Neural-network predictions (not first-principles results).

Task: estimate the ML-r2SCAN result for ZrCuZnSn in Pmmm.
Answer: plasma frequency 4.84 eV

Task: estimate the ML-r2SCAN result for non-crystalline Mo₀.₄₇B₀.₂₄Al₀.₂₃W₀.₀₆ (remark: a learned potential made the glass; the modulus is about 15% above a fully relaxed glass's).
Answer: Young's modulus 209 GPa

Q: What does ML-r2SCAN+rVV10 with HSE06 band edges give for Cr(110) on BeAl2O4(101) (olivine structure)?
A: The electron barrier is 4.01 eV.

Q: What does ML-r2SCAN give for Ba₄Zr₆FeAg₂Ru₅(103) in Immm?
A: The adsorption energy of O by r2SCAN is -2.68 eV.